## InP0.8125As0.1875/In0.75Ga0.25As0.75Sb0.25 heterostructure, coherently strained to (001)-oriented InAs
ML-HSE06 + SOC results
remark: this method failed a lab check
VBO (InAs0.1875P0.8125 relative to In0.75Ga0.25As0.75Sb0.25): -0.43 eV

## Al0.4375In0.5625As/Al0.375In0.625As heterostructure, coherently strained to (001)-oriented AlAs0.4375Sb0.5625
ML-HSE06 + SOC results
remark: this method failed a lab check
VBO (In0.5625Al0.4375As relative to In0.625Al0.375As): -0.03 eV